Task: estimate the ML-hybrid DFT (HSE06) result for Ba₄U₂CdPbO₁₂ (Cmmm).
Answer: estimated band gap 3.09 eV

Q: What does ML-hybrid DFT (HSE06) give for C20H34N4O18Os2 (P-1)?
A: The estimated band gap is 2.84 eV.

Task: estimate the ML-hybrid DFT (HSE06) result for CsLi₂Sb (R-3m).
Answer: estimated band gap 1.30 eV

Q: What does ML-hybrid DFT (HSE06) give for V₂Si₃As₂O₁₂ (P2/c)?
A: The estimated band gap is 3.35 eV.

Task: estimate the ML-DD-r2SCANH with spin-orbit coupling result for Ga₃Br₄Cl₂F₃ (P1).
Answer: estimated band gap 6.50 eV

Q: What does ML-hybrid DFT (HSE06) give for Cu₂PdF₆ (C2/c)?
A: The estimated band gap is 2.98 eV.

Task: estimate the ML-hybrid DFT (HSE06) result for PbSc3(BO3)4 (R32).
Answer: estimated band gap 0.07 eV

Q: What does ML-hybrid DFT (HSE06) give for RbTe2NiO2 (I4/mmm)?
A: The estimated band gap is 0.00 eV.